# Surrogate-model predictions for real and hypothetical materials

formula & space group & theory & electron effective mass m* [m_0] \\
\hline
Mg$_8$V$_{15}$AsO$_{31}$N & P1, #1 & ML-r2SCAN+U & 10.5 \\
Ca$_2$Tm$_3$Bi$_4$H$_3$O$_{11}$ & P$\bar{4}$3m, #215 & ML-DFT-r2SCAN & 0.86 \\
MgInScS$_4$ & Imma, #74 & ML-DFT-r2SCAN & 0.32 \\
NiOsO$_2$ & C222$_1$, #20 & ML-r2SCAN+U & 1.36 \\
C12P2Br10 & C2/c & ML-r2SCAN+rVV10 & 2.29 \\
Sr$_4$As$_3$ & Pbam, #55 & ML-r2SCAN+rVV10 & 0.68 \\
Zn$_2$C$_2$Se$_6$ & C2/m, #12 & ML-r2SCAN+rVV10 & 0.65 \\
FrP2IO8 & C2/m & ML-DFT-r2SCAN & 1.15 \\
Rb$_5$SnPb$_8$ & R$\bar{3}$m, #166 & ML-DFT-r2SCAN & 0.43 \\
B$_{16}$H$_{12}$P$_8$Zn & C2/c, #15 & ML-r2SCAN+rVV10 & 1.95 \\
Ba$_3$P$_2$Pb$_2$F$_{16}$ & C2, #5 & ML-DFT-r2SCAN & 2.32 \\
CdZnSiTe$_2$Se$_2$ & C2, #5 & ML-DFT-r2SCAN & 0.229 \\
CaTi3Sn2(PO4)6 & P1 & ML-r2SCAN+U & 33 \\
Na$_3$Li$_5$F$_8$ & R$\bar{3}$m, #166 & ML-DFT-r2SCAN & 0.66 \\
LuBiCa$_2$O$_6$ & P1, #1 & ML-DFT-r2SCAN & 0.69 \\
Rb$_3$YO$_3$ & P$\bar{1}$, #2 & ML-r2SCAN+U & 0.49 \\
C$_{16}$H$_{16}$FO$_2$Co & P$\bar{1}$, #2 & ML-r2SCAN+rVV10 & 10.9 \\
C12H11NO3S2 & P21 & ML-r2SCAN+rVV10 & 7.6 \\
Sr$_3$Ho$_2$TiV$_2$O$_{11}$ & P1, #1 & ML-r2SCAN+U & 3.5 \\
ZrP$_8$H$_{16}$Pt & I2$_1$2$_1$2$_1$, #24 & ML-r2SCAN+rVV10 & 1.46 \\
SrRhO(SbO$_4$) & C2/c, #15 & ML-r2SCAN+U & 0.99 \\
CuCrTiO$_6$ & P2$_1$2$_1$2$_1$, #19 & ML-r2SCAN+U & 6.0 \\
NaAsSe$_2$ & Cc, #9 & ML-r2SCAN+rVV10 & 0.47 \\
Au$_3$B$_7$O$_{13}$Cl & F$\bar{4}$3c, #219 & ML-DFT-r2SCAN & 11.5 \\
Ni2As2O7 & C2/c & ML-DFT-r2SCAN & 0.42 \\
Ba$_2$LaO$_6$Ru & C2/m, no. 12 & ML-DFT-r2SCAN & 0.89 \\
Th$_3$GeO$_4$ & R$\bar{3}$m, #166 & ML-DFT-r2SCAN & 0.88 \\
C12H15ClO3 & P-1 & ML-r2SCAN+rVV10 & 8.2 \\
Mg$_3$Co$_2$WO$_9$ & C2/m, #12 & ML-r2SCAN+U & 2.27 \\
C$_{11}$H$_{14}$N$_2$O$_4$ & P2$_1$, #4 & ML-r2SCAN+rVV10 & 7.6 \\
EuY2S4 & Pnma & ML-DFT-r2SCAN & 0.63 \\
K$_3$Ca$_2$La$_2$U$_3$Pa$_3$O$_{23}$ & Cm, #8 & ML-DFT-r2SCAN & 28 \\